Within ML-HSE06 with spin–orbit coupling, the interface of In0.375Al0.625Sb with In0.6875Al0.3125As0.875Sb0.125, strained to GaSb (001) (remark: this method failed a lab check) is found to have a CBO (In0.6875Al0.3125As0.875Sb0.125 relative to In0.375Al0.625Sb) of -1.01 eV.
Within ML-HSE06 with spin–orbit coupling, the interface of Al0.1875Ga0.8125Sb with InAs0.25P0.75, strained to InP (001) (remark: this method failed a lab check) is found to have a CBO (InAs0.25P0.75 relative to Al0.1875Ga0.8125Sb) of -0.70 eV.